{"formula": "Sr4Au5Ag", "sg": "Cmce", "xc": "ML-PBEsol", "bulk modulus [GPa]": 53}
{"formula": "a-Zr₂₃.₄Ga₆.₉Ti₄.₁O₆₅.₅", "xc": "ML-r2SCAN+rVV10", "remark": "a learned potential made the glass", "formation energy [eV/atom]": -3.35}
{"formula": "rock salt-type lithium fluoride (001) covered by titanium aluminide (101)", "xc": "ML-r2SCAN+rVV10 with HSE06 band edges", "electron barrier [eV]": 5.19}
{"formula": "La-Sc-Mg-Ga compound LaScMgGa", "sg": "I222", "xc": "ML-r²SCAN", "estimated band gap [eV]": 0.00}
{"formula": "amorphous (La2O3)0.328(TiO2)0.473(Sc2O3)0.198", "xc": "ML-r²SCAN", "remark": "a learned potential made the glass", "static dielectric constant": 23.6}
{"formula": "scheelite-type barium tungstate (001) covered by nickel(001)", "xc": "ML-r2SCAN+rVV10 with HSE06 band edges", "electron barrier [eV]": 1.96}
{"formula": "La-Fe-Co-Cu compound La₃Fe₃Co₇Cu", "sg": "P4/mmm", "case": "(001)-oriented surface", "xc": "an ML model of the study of adsorption in HSE06 (starting from r2SCAN's structures)", "adsorption energy of H by HSE06 [eV]": -0.69}
{"formula": "Sn₂Cu₂Mn₃TaC₃", "sg": "P-1", "xc": "ML-r²SCAN", "formation energy [eV per atom]": -0.06}
{"formula": "RbReO4", "sg": "P41", "xc": "ML-r²SCAN", "electronic permittivity": 2.56}
{"formula": "TiPtUO₆ (titanium platinum uranium oxide)", "sg": "P4₂nm", "xc": "ML-r2SCAN, quasi-harmonic to first order", "mean linear thermal expansion at 300 K by r2SCAN [10⁻⁶/K]": 3.7}
{"formula": "Zr(AsO4)F", "sg": "C2/m", "case": "(201) surface, from the bulk band edges", "xc": "ML-r²SCAN", "ionization energy [eV]": 9.51}
{"formula": "a-BP (atomic ratio B:P = 31:69)", "xc": "ML-r²SCAN", "remark": "a learned potential made the glass; the modulus is about 15% above a fully relaxed glass's", "Young's modulus [GPa]": 84}
{"formula": "Ti₃S₄F", "sg": "Immm", "xc": "ML-r²SCAN", "formation energy [eV per atom]": -1.90}
{"formula": "crystalline Au₃Ni deposited on amorphous zirconia", "xc": "ML-r²SCAN", "remark": "a learned potential made the glass", "unrelaxed work of separation [J/m²]": 0.80}
{"formula": "WNF₃", "sg": "P-1", "xc": "ML-HSE06", "estimated band gap [eV]": 3.99}
{"formula": "F-43m gallium antimonide (110) covered by Pna2₁ beryllium silicon nitride (010)", "xc": "ML-r2SCAN+rVV10 with HSE06 band edges", "valence offset (film less substrate) [eV]": -2.77}
{"formula": "Ga-Pd-Ir compound Ga₂Pd₂Ir₃", "sg": "C2/m", "xc": "ML-r²SCAN", "shear modulus [GPa]": 77}
{"formula": "EuGa₂I₆ (europium gallium iodide)", "sg": "R3", "xc": "ML-r2SCAN+rVV10", "estimated band gap [eV]": 0.96}
{"formula": "In₀.₁₈₇₅Ga₀.₈₁₂₅As₀.₆₈₇₅Sb₀.₃₁₂₅/cadmium sulfide interface, pseudomorphic on InP(001)", "xc": "ML-HSE06+SOC", "remark": "this method failed a lab check", "electron barrier from the first layer into the second [eV]": -0.19}
{"formula": "Sc₂Mg₃Si₃ (scandium magnesium silicide)", "sg": "P6₃/mcm", "xc": "ML-r²SCAN", "bulk modulus [GPa]": 72}
{"formula": "ordered Mg₀.₅Zn₀.₅MnGa₄Se₈", "sg": "Pmn2₁", "case": "(110)-oriented surface, from the bulk band edges", "xc": "ML-r2SCAN+rVV10", "ionization energy [eV]": 6.01}
{"formula": "solid solution of antimony in tungsten at a temperature of 500 K", "xc": "ML-r²SCAN", "free energy of segregation to grain boundaries [eV]": -1.84}
{"formula": "interface between PdIn and β-Ga₂O₃(001)", "xc": "ML-r2SCAN with HSE06 band edges", "remark": "this method failed a lab check", "electron barrier [eV]": 1.03}
{"formula": "tetragonal Cu₂S", "case": "Hᵢ defect, growth conditions giving the lowest defect formation energy", "xc": "ML-r2SCAN with HSE06 band edges", "remark": "further charges may be stable", "formation energy with Fermi level in mid gap [eV]": 1.78}
{"formula": "InZnAsS", "sg": "R3m", "xc": "ML-r²SCAN", "static dielectric constant": 12.6}
{"formula": "Mg₄Li₈Si₂Po₂O₁₉", "sg": "R3", "xc": "ML-r2SCAN+U", "bulk modulus [GPa]": 91}
{"formula": "Ag₆MgF₈ (silver magnesium fluoride)", "sg": "Fm-3m", "xc": "ML-r²SCAN", "hole mass [m_e]": 4.2}
{"formula": "scheelite-type calcium molybdate (001) covered by titanium nitride (001)", "xc": "ML-r2SCAN+rVV10", "remark": "this method failed a lab check", "work of separation [J/m²]": 0.91}
{"formula": "a-SbSeS (atomic ratio Sb:Se:S = 26:38:36)", "xc": "ML-r²SCAN", "remark": "a learned potential made the glass", "static dielectric constant": 17.4}
{"formula": "Mn-Au-Zn compound MnAuZn₂", "sg": "Fm-3m", "xc": "ML-r²SCAN", "shear modulus [GPa]": 29.3}
{"formula": "Ga₃Al deposited on amorphous zirconia", "xc": "ML-r²SCAN", "remark": "a learned potential made the glass", "unrelaxed work of separation [J/m²]": 1.42}
{"formula": "interface between Ta₅Sb₄ and boron phosphide (001)", "xc": "ML-r²SCAN", "interface energy [J/m²]": 1.39}